# Approximate values from a learned model for real and hypothetical materials (not simulated directly)

[ML-r²SCAN with HSE06 band edges] erbium tantalate (No. 30), native Ta interstitial (Taᵢ), optimal growth conditions for forming the defect (remark: further charges may be stable): defect formation energy of the +2 charge state for E_F at the valence band edge = -3.7 eV
[ML-OFR2] CuInZr (No. 186): spin polarization ratio at the Fermi energy (absolute value) = 4 %